Si$_{0.09375}$Ge$_{0.90625}$/Al$_{0.1875}$Ga$_{0.8125}$As$_{0.75}$P$_{0.25}$ heterojunction on Si(110); ML-HSE06 + spin-orbit coupling (remark: this method failed a lab check); VBO (Si$_{0.09375}$Ge$_{0.90625}$ relative to Al$_{0.1875}$Ga$_{0.8125}$As$_{0.75}$P$_{0.25}$): 0.78 eV
In0.1875Ga0.8125Sb/In0.8125Al0.1875As on In0.1875Ga0.8125P(110); ML-HSE06 + spin-orbit coupling (remark: this method failed a lab check); VBO (In$_{0.1875}$Ga$_{0.8125}$Sb relative to In$_{0.8125}$Al$_{0.1875}$As): 1.03 eV
In0.125Ga0.875Sb/Al0.1875Ga0.8125Sb on GaAs0.3125Sb0.6875(001); ML-HSE06 + spin-orbit coupling (remark: this method failed a lab check); VBO (In$_{0.125}$Ga$_{0.875}$Sb relative to Al$_{0.1875}$Ga$_{0.8125}$Sb): 0.14 eV
In$_{0.6875}$Al$_{0.3125}$As$_{0.6875}$P$_{0.3125}$/Hg$_{0.5}$Zn$_{0.5}$Se heterojunction on InP(001); ML-HSE06 + spin-orbit coupling (remark: this method failed a lab check); VBO (In$_{0.6875}$Al$_{0.3125}$As$_{0.6875}$P$_{0.3125}$ relative to Hg$_{0.5}$Zn$_{0.5}$Se): 0.20 eV
InP/In heterojunction on GaAs(110); ML-HSE06 + spin-orbit coupling (remark: this method failed a lab check); VBO (InP relative to In): -0.62 eV
In$_{0.125}$Ga$_{0.875}$As$_{0.6875}$P$_{0.3125}$/Al$_{0.25}$Ga$_{0.75}$As$_{0.8125}$P$_{0.1875}$ heterojunction on GaAs(001); ML-HSE06 + spin-orbit coupling (remark: this method failed a lab check); VBO (In$_{0.125}$Ga$_{0.875}$As$_{0.6875}$P$_{0.3125}$ relative to Al$_{0.25}$Ga$_{0.75}$As$_{0.8125}$P$_{0.1875}$): 0.10 eV
In$_{0.375}$Ga$_{0.625}$As$_{0.375}$Sb$_{0.625}$/Zn$_{0.875}$Mg$_{0.125}$Te heterojunction on GaSb(001); ML-HSE06 + spin-orbit coupling (remark: this method failed a lab check); VBO (In$_{0.375}$Ga$_{0.625}$As$_{0.375}$Sb$_{0.625}$ relative to Zn$_{0.875}$Mg$_{0.125}$Te): 0.66 eV
In$_{0.0625}$Al$_{0.3125}$Ga$_{0.625}$N/ZnO heterojunction on ZnO(0001); ML-HSE06 + spin-orbit coupling (remark: this method failed a lab check); VBO (In$_{0.0625}$Al$_{0.3125}$Ga$_{0.625}$N relative to ZnO): -0.18 eV
CdSe$_{0.3125}$Te$_{0.6875}$/In$_{0.5}$Al$_{0.375}$Ga$_{0.125}$As heterojunction on In$_{0.75}$Ga$_{0.25}$As(110); ML-HSE06 + spin-orbit coupling (remark: this method failed a lab check); VBO (CdSe$_{0.3125}$Te$_{0.6875}$ relative to In$_{0.5}$Al$_{0.375}$Ga$_{0.125}$As): 0.21 eV
In$_{0.3125}$Ga$_{0.6875}$As$_{0.75}$Sb$_{0.25}$/InP heterojunction on In$_{0.4375}$Ga$_{0.5625}$As(001); ML-HSE06 + spin-orbit coupling (remark: this method failed a lab check); VBO (In$_{0.3125}$Ga$_{0.6875}$As$_{0.75}$Sb$_{0.25}$ relative to InP): 0.74 eV
In$_{0.5625}$Ga$_{0.4375}$As/AlAs$_{0.9375}$Sb$_{0.0625}$ heterojunction on GaAs(001); ML-HSE06 + spin-orbit coupling (remark: this method failed a lab check); VBO (In$_{0.5625}$Ga$_{0.4375}$As relative to AlAs$_{0.9375}$Sb$_{0.0625}$): 0.60 eV
AlAs$_{0.9375}$P$_{0.0625}$/InAs$_{0.75}$P$_{0.25}$ heterojunction on Ge(110); ML-HSE06 + spin-orbit coupling (remark: this method failed a lab check); VBO (AlAs$_{0.9375}$P$_{0.0625}$ relative to InAs$_{0.75}$P$_{0.25}$): -0.84 eV
InAs$_{0.6875}$P$_{0.3125}$/CdSe heterojunction on Zn$_{0.4375}$Cd$_{0.5625}$Te(110); ML-HSE06 + spin-orbit coupling (remark: this method failed a lab check); VBO (InAs$_{0.6875}$P$_{0.3125}$ relative to CdSe): 0.73 eV
InAs$_{0.0625}$P$_{0.9375}$/CdSe$_{0.0625}$Te$_{0.9375}$ heterojunction on In$_{0.5}$Al$_{0.5}$Sb(001); ML-HSE06 + spin-orbit coupling (remark: this method failed a lab check); VBO (InAs$_{0.0625}$P$_{0.9375}$ relative to CdSe$_{0.0625}$Te$_{0.9375}$): 0.03 eV
Al$_{0.4375}$Ga$_{0.5625}$As/Al$_{0.5}$Ga$_{0.5}$As heterojunction on In$_{0.25}$Ga$_{0.75}$P(001); ML-HSE06 + spin-orbit coupling (remark: this method failed a lab check); VBO (Al$_{0.4375}$Ga$_{0.5625}$As relative to Al$_{0.5}$Ga$_{0.5}$As): 0.04 eV
In$_{0.125}$Al$_{0.875}$As$_{0.625}$Sb$_{0.375}$/Al$_{0.25}$Ga$_{0.75}$As$_{0.375}$Sb$_{0.625}$ heterojunction on InP(001); ML-HSE06 + spin-orbit coupling (remark: this method failed a lab check); VBO (In$_{0.125}$Al$_{0.875}$As$_{0.625}$Sb$_{0.375}$ relative to Al$_{0.25}$Ga$_{0.75}$As$_{0.375}$Sb$_{0.625}$): -0.48 eV
Al$_{0.3125}$Ga$_{0.6875}$Sb/AlSb heterojunction on InP(110); ML-HSE06 + spin-orbit coupling (remark: this method failed a lab check); VBO (Al$_{0.3125}$Ga$_{0.6875}$Sb relative to AlSb): 0.32 eV
In$_{0.3125}$Ga$_{0.6875}$P/Si$_{0.09375}$Ge$_{0.90625}$ heterojunction on GaAs(001); ML-HSE06 + spin-orbit coupling (remark: this method failed a lab check); VBO (In$_{0.3125}$Ga$_{0.6875}$P relative to Si$_{0.09375}$Ge$_{0.90625}$): -0.87 eV
Si0.84375Ge0.15625/Si0.53125Ge0.46875 on Ge0.9Sn0.1(001); ML-HSE06 + spin-orbit coupling (remark: this method failed a lab check); VBO (Si$_{0.84375}$Ge$_{0.15625}$ relative to Si$_{0.53125}$Ge$_{0.46875}$): -0.13 eV
In0.875Ga0.125As/Hg0.125Cd0.875Se on GaAs(001); ML-HSE06 + spin-orbit coupling (remark: this method failed a lab check); VBO (In$_{0.875}$Ga$_{0.125}$As relative to Hg$_{0.125}$Cd$_{0.875}$Se): 0.73 eV
In$_{0.8125}$Ga$_{0.1875}$As$_{0.6875}$P$_{0.3125}$/AlP heterojunction on GaAs(001); ML-HSE06 + spin-orbit coupling (remark: this method failed a lab check); VBO (In$_{0.8125}$Ga$_{0.1875}$As$_{0.6875}$P$_{0.3125}$ relative to AlP): 1.00 eV
AlAs$_{0.1875}$P$_{0.8125}$/In$_{0.1875}$Al$_{0.8125}$As$_{0.5625}$P$_{0.4375}$ heterojunction on GaAs(110); ML-HSE06 + spin-orbit coupling (remark: this method failed a lab check); VBO (AlAs$_{0.1875}$P$_{0.8125}$ relative to In$_{0.1875}$Al$_{0.8125}$As$_{0.5625}$P$_{0.4375}$): -0.21 eV
In0.75Al0.25As0.3125P0.125Sb0.5625/In0.25Al0.1875Ga0.5625As0.125Sb0.875 on MgSe0.1875Te0.8125(110); ML-HSE06 + spin-orbit coupling (remark: this method failed a lab check); VBO (In$_{0.75}$Al$_{0.25}$As$_{0.3125}$P$_{0.125}$Sb$_{0.5625}$ relative to In$_{0.25}$Al$_{0.1875}$Ga$_{0.5625}$As$_{0.125}$Sb$_{0.875}$): -0.23 eV
In$_{0.3125}$Ga$_{0.6875}$P/AlP heterojunction on AlAs$_{0.125}$P$_{0.875}$(110); ML-HSE06 + spin-orbit coupling (remark: this method failed a lab check); VBO (In$_{0.3125}$Ga$_{0.6875}$P relative to AlP): 0.74 eV
GaAs0.5Sb0.5/In0.75Ga0.25As on InAs(001); ML-HSE06 + spin-orbit coupling (remark: this method failed a lab check); VBO (GaAs$_{0.5}$Sb$_{0.5}$ relative to In$_{0.75}$Ga$_{0.25}$As): 0.38 eV
GaAs$_{0.0625}$Sb$_{0.9375}$/GaSb heterojunction on In$_{0.9375}$Ga$_{0.0625}$P(110); ML-HSE06 + spin-orbit coupling (remark: this method failed a lab check); VBO (GaAs$_{0.0625}$Sb$_{0.9375}$ relative to GaSb): -0.04 eV
Y$_{0.375}$In$_{0.625}$As/Al$_{0.9375}$Ga$_{0.0625}$As$_{0.6875}$Sb$_{0.3125}$ heterojunction on InP(001); ML-HSE06 + spin-orbit coupling (remark: this method failed a lab check); VBO (Y$_{0.375}$In$_{0.625}$As relative to Al$_{0.9375}$Ga$_{0.0625}$As$_{0.6875}$Sb$_{0.3125}$): -0.06 eV
In0.1875Ga0.8125As0.0625Sb0.9375/AlP on InAs(001); ML-HSE06 + spin-orbit coupling (remark: this method failed a lab check); VBO (In$_{0.1875}$Ga$_{0.8125}$As$_{0.0625}$Sb$_{0.9375}$ relative to AlP): 1.08 eV
Al$_{0.1875}$Ga$_{0.8125}$As$_{0.3125}$P$_{0.6875}$/GaAs$_{0.125}$P$_{0.875}$ heterojunction on GaAs$_{0.125}$P$_{0.875}$(110); ML-HSE06 + spin-orbit coupling (remark: this method failed a lab check); VBO (Al$_{0.1875}$Ga$_{0.8125}$As$_{0.3125}$P$_{0.6875}$ relative to GaAs$_{0.125}$P$_{0.875}$): 0.06 eV
Si$_{0.8125}$Ge$_{0.09375}$Sn$_{0.09375}$/Si$_{0.25}$Ge$_{0.75}$ heterojunction on Ge(110); ML-HSE06 + spin-orbit coupling (remark: this method failed a lab check); VBO (Si$_{0.8125}$Ge$_{0.09375}$Sn$_{0.09375}$ relative to Si$_{0.25}$Ge$_{0.75}$): -0.24 eV
In$_{0.1875}$Al$_{0.0625}$Ga$_{0.75}$Sb/In$_{0.25}$Al$_{0.75}$As$_{0.4375}$Sb$_{0.5625}$ heterojunction on Al$_{0.6875}$Ga$_{0.3125}$Sb(001); ML-HSE06 + spin-orbit coupling (remark: this method failed a lab check); VBO (In$_{0.1875}$Al$_{0.0625}$Ga$_{0.75}$Sb relative to In$_{0.25}$Al$_{0.75}$As$_{0.4375}$Sb$_{0.5625}$): 0.50 eV
InAs$_{0.5625}$P$_{0.4375}$/Hg$_{0.6875}$Mg$_{0.3125}$S heterojunction on GaSb(001); ML-HSE06 + spin-orbit coupling (remark: this method failed a lab check); VBO (InAs$_{0.5625}$P$_{0.4375}$ relative to Hg$_{0.6875}$Mg$_{0.3125}$S): 0.61 eV